Machine-learning estimates, not calculations

When a defect pair of a lithium interstitial and boron at the aluminum position in alpha-Al<sub>2</sub>O<sub>3</sub> is calculated with ML-HSE06, the pair binding energy for E<sub>F</sub> at the CBM (positive = bound) is 1.75 eV.
We ran ML-predicted HSE06 on a defect pair of interstitial oxygen and a fluorine interstitial in monoclinic Ga<sub>2</sub>O<sub>3</sub> and found that its pair binding energy for neutral pair from neutral constituents (positive = bound) is 1.11 eV.
When a defect pair of indium at the carbon position and aluminum at the silicon position in 4H-SiC (P6<sub>3</sub>mc) is calculated with ML-HSE06, the pair binding energy for Al<sub>Si</sub>[-] + In<sub>C</sub>[2+] -> (Al<sub>Si</sub>-In<sub>C</sub>)[+] (positive = bound) is 1.52 eV.
When a defect pair of a sodium interstitial and a beryllium interstitial in cubic diamond (C) is calculated with surrogate HSE06, the pair binding energy for neutral pair from neutral constituents (positive = bound) is 0.97 eV.
We ran ML-estimated HSE06 on a defect pair of a hydrogen interstitial and barium at the zirconium position in monoclinic ZrO<sub>2</sub> and found that its pair binding energy for Ba<sub>Zr</sub>[+] + H<sub>i</sub>[+] -> (Ba<sub>Zr</sub>-H<sub>i</sub>)[2+] (positive = bound) is 0.25 eV.
We ran ML-estimated HSE06 on B on Cd's site next to Sb on Cd's site in zinc-blende CdTe (F-43m) and found that its pair binding energy for B<sub>Cd</sub>[+] + Sb<sub>Cd</sub>[+] -> (B<sub>Cd</sub>-Sb<sub>Cd</sub>)[2+] (positive = bound) is -0.1 eV.
We ran ML-predicted HSE06 on a defect pair of titanium at the hafnium position and tantalum at the hafnium position in ZrHfO<sub>4</sub> (Pc) (ordered alloy phase) and found that its pair binding energy for Ta<sub>Hf</sub>[+] + Ti<sub>Hf</sub>[2+] -> (Ta<sub>Hf</sub>-Ti<sub>Hf</sub>)[3+] (positive = bound) is -0.07 eV.
When a defect pair of phosphorus at the oxygen position and niobium at the hafnium position in monoclinic HfO<sub>2</sub> is calculated with ML-estimated HSE06, the pair binding energy for Nb<sub>Hf</sub>[+] + P<sub>O</sub>[+] -> (Nb<sub>Hf</sub>-P<sub>O</sub>)[2+] (positive = bound) is 0.32 eV.
We ran ML-estimated HSE06 on a defect pair of a chlorine interstitial and niobium at the indium position in zinc-blende InP and found that its pair binding energy for Nb<sub>In</sub>[+] + Cl<sub>i</sub>[+] -> (Nb<sub>In</sub>-Cl<sub>i</sub>)[2+] (positive = bound) is 0.34 eV.
When a defect pair of a lithium interstitial and carbon at the gallium position in zinc-blende GaAs is calculated with ML-estimated HSE06, the pair binding energy for neutral pair from neutral constituents (positive = bound) is 0.84 eV.
We ran ML-HSE06 on a defect pair of tungsten at the lanthanum position and silver at the aluminum position in rhombohedral AlLaO<sub>3</sub> and found that its pair binding energy for E<sub>F</sub> at the CBM (positive = bound) is -0.14 eV.
We ran ML-predicted HSE06 on Al on Si's site next to interstitial K in diamond cubic Si (Fd-3m) and found that its pair binding energy for Al<sub>Si</sub>[-] + K<sub>i</sub>[+] -> (Al<sub>Si</sub>-K<sub>i</sub>)[0] (positive = bound) is 0.58 eV.